Surrogate-model predictions

α-Al₂O₃, complex of a vanadium interstitial defect and Al-site Ag by ML-predicted HSE06 → pairing energy (> 0 is attractive) for Ag_Al[0] + vanadiumᵢ[3+] -> (Ag_Al-vanadiumᵢ)[3+] 0.91 eV
AlN, (Liᵢ + Crᵢ) complex by ML-predicted HSE06 (remark: shallow levels aren't counted) → (−/0) thermodynamic transition level above the valence band edge 5.42 eV
MgO, (S_O + Na_Mg) complex by ML-HSE06 (remark: shallow levels aren't counted) → (0/+) thermodynamic transition level below the conduction band edge 5.45 eV
rhombohedral YOF (space group R-3m), W hopping between interstitial positions, charge state +6 by surrogate HSE06 → migration barrier 2.65 eV
beta-Ga₂O₃, (Cuᵢ + Ti_Ga) complex by estimated HSE06 → pairing energy (> 0 is attractive) for Ti_Ga[0] + Cuᵢ[+] -> (Ti_Ga-Cuᵢ)[+] 0.16 eV
3C-SiC (space group F-43m), (Ta_Si + N_Si) complex by ML-estimated HSE06 → pairing energy (> 0 is attractive) for N_Si[0] + Ta_Si[+] -> (N_Si-Ta_Si)[+] 0.5 eV
CdTe, (C_Te + Br_Te) complex by ML-predicted HSE06 → pairing energy (> 0 is attractive) for Br_Te[+] + C_Te[0] -> (Br_Te-C_Te)[+] 0.27 eV
ordered Hf₀.₅Zr₀.₅O₂ (space group Pc), (Crᵢ + B_Zr) complex, ordered arrangement of the alloy atoms by ML-HSE06 → pairing energy (> 0 is attractive) for Fermi energy at mid-gap 2.14 eV
InGaZnO4 (space group P2/m), Ba migration by the interstitial mechanism, ordered crystalline, charge +2 by ML-predicted HSE06 → migration barrier 1.31 eV
bixbyite In₂O₃, (Ti_In + Na_In) complex by ML-estimated HSE06 → pairing energy (> 0 is attractive) for Na_In[2−] + Ti_In[+] -> (Na_In-Ti_In)[−] 1.05 eV
rhombohedral LiTaO₃ (space group R3c), In hopping between interstitial positions, charge state +1 by ML-predicted r2SCAN → migration barrier 1.07 eV
ferroelectric orthorhombic HfO₂, (W_Hf + Lu_Hf) complex by ML-HSE06 (remark: shallow levels aren't counted) → (0/+) thermodynamic transition level above the valence band edge 3.17 eV
garnet Y₃Al₅O₁₂ (space group Ia-3d), Br hopping between interstitial positions, charge state +3 by estimated r2SCAN → migration barrier 1.49 eV
AlAs (space group F-43m), vanadium migration by the interstitial mechanism, zinc-blende, charge +2 by ML-predicted r2SCAN → migration barrier 1.63 eV
Si, (Hᵢ + Se_Si) complex by ML-HSE06 (remark: shallow levels aren't counted) → (0/+) thermodynamic transition level above the valence band edge 1.04 eV
ZnTe, Mo hopping between interstitial positions, charge state 0 by surrogate r2SCAN → migration barrier 0.97 eV
rhombohedral LaAlO₃ (space group R-3c), W hopping between interstitial positions, charge state 0 by surrogate r2SCAN → migration barrier 1.55 eV
GaAs, (V_Ga + P_As) complex by surrogate HSE06 (remark: shallow levels aren't counted) → (3−/2−) thermodynamic transition level above the valence band edge 0.86 eV
cuprite (Cu₂O), (Mnᵢ + Mo_Cu) complex by ML-estimated HSE06 (remark: shallow levels aren't counted) → (+/2+) thermodynamic transition level above the valence band edge 0.84 eV
monoclinic ZrO₂ (space group P2₁/c), (Cuᵢ + Cᵢ) complex by ML-predicted HSE06 (remark: shallow levels aren't counted) → (5+/6+) thermodynamic transition level above the valence band edge 1.4 eV
hexagonal BN, (Sc_B + As_N) complex by ML-estimated HSE06 → pairing energy (> 0 is attractive) for As_N[2+] + Sc_B[+] -> (As_N-Sc_B)[3+] 2.06 eV
α-quartz GeO2 (space group P3121), Hf on Ge's site next to Li on Ge's site by estimated HSE06 (remark: shallow levels aren't counted) → (0/+) thermodynamic transition level above the valence band edge 1.37 eV
Si₂N₂O (space group Cmc2₁), (Hᵢ + Sn_Si) complex by estimated HSE06 → pairing energy (> 0 is attractive) for neutral pair from neutral constituents 0.92 eV
SnO (space group P4/nmm), Ti migration by the interstitial mechanism, tetragonal, charge +2 by estimated HSE06 → migration barrier 1.08 eV